Rough figures, taken from calculations and perturbed at random.

The approximate r2SCAN+rVV10 data give the unrelaxed separation energy per unit area for monolayer SnO on In(001) as 0.3 J/m^2.
Based on approximate HSE06 hybrid DFT, the E_b for (V_Hf-V_O)[-4] formed from V_Hf[-4] + V_O[0] (energy released on pairing) for a hafnium–oxygen divacancy in monoclinic HfO2 (remark: v_Hf–v_O(-4) may not be converged; v_Hf(-4) may not be converged) is estimated at 0.2 eV.
What does approximate r2SCAN+rVV10 with HSE06 band edges give for the valence band offset E_v(Te) − E_v(CaO2H2) of Te(10-10)/CaO2H2(0001)? about 2.2 eV.
The table lists the approximate r2SCAN meta-GGA energy of the highest saddle point for an impurity jump for V_Sn-mediated La_Sn diffusion in rutile SnO2 (q=-5) (remark: The guest and the vacancy have formal charges of one sign, so they may repel, and be kept together only by the definition) as 0.89 eV.
Within approximate r2SCAN (Ansatz, unrelaxed, k points: 2), the n-SBH change for As for Si in the film (site 9, with 6 Ti and 3 Si as neighbours) at a contact of amorphous Ti0.50Si0.50 on Si, sample 1 comes to 0.07 eV.
For Li on Zn's site next to Si on Ga's site in InGaZnO4 (P2/m, an ordered alloy), the approximate HSE06 hybrid DFT E_b for neutral pair from neutral constituents (energy released on pairing) is about 2.55 eV.
The approximate r2SCAN meta-GGA result for the relative energy E_rel on a lattice site in the 1st atomic plane of Si (main interface site taken as zero) of Te in place of Ge or Si at the interface of Si0.5Ge0.5 on Si(111) (1.95×10¹⁴ per cm²) (remark: the alloy is an ordered stand-in) is about 0.04 eV.
This section concerns In for Ge in plane 3 (site 3, with 2 Ge and 2 Si as neighbours) at a contact of amorphous Ti0.50(Si,Ge)0.50 on Si0.5Ge0.5, sample 10, whose segregation energy ΔE_seg vs. bulk in approximate r2SCAN (VASP, relaxed) is about -0.74 eV.
Approximate r2SCAN meta-GGA predicts the relative energy of the most stable configuration found at 4.85 Å separation (q = 0, closest pair set to zero) for a pair made of F on the O site and N on the O site in monoclinic ZrO2 to be 0.35 eV.
The approximate HSE06 hybrid DFT functional places the E_b for neutral pair from neutral constituents (energy released on pairing) for a pair made of Al on the In site and N on the O site in bixbyite In2O3 at about -0.20 eV.
The approximate r2SCAN+rVV10 with HSE06 band edges conduction band offset E_c(SrFI) − E_c(PtS2) for a SrFI/PtS2 van der Waals heterostructure is about 2.0 eV.
The approximate r2SCAN meta-GGA result for the E(0/-2) - E_VBM of a pair made of Ga on the Sn site and Ga on the Sn site in alpha-SnO is 0.64 eV.
The approximate HSE06 + SOC prediction for the segregation energy ΔE_seg vs. bulk of substitutional C on Si site 4 (3 Ti and 3 Si neighbors) in layer 2 of the a-Ti0.50Si0.50/Si interface (sample 14) is about 0.08 eV.
